Pm-3m SrTl(110) on Pm-3m BaZrO3(100) / ML-r²SCAN+rVV10 with HSE06 band edges (remark: this method failed a lab check) / Schottky barrier to the conduction band 0.38 eV
bilayer of ZrTeS / ML-r²SCAN+rVV10 (remark: this method failed a lab check) / W_sep 0.283 J m-2
VNi₈Sn₃Te₁₂ [P4̄2m, No. 111] / ML-DFT-HSE06 / estimated band gap 0.00 eV
ZnFeS₂ [R3̄m, No. 166], migration of the Zn interstitial, ion charge: 1, path: the easiest / ML-HSE06 on a learned potential's paths / activation energy for migration 0.40 eV